Task: estimate the ML-DFT (r2SCAN) result for Er on 3C-SiC(001).
Answer: interface energy 0.8 J/m^2

Task: estimate the ML-DFT (r2SCAN) result for TaAl3 on Si(001), with segregated As.
Answer: interface energy 1.2 J/m^2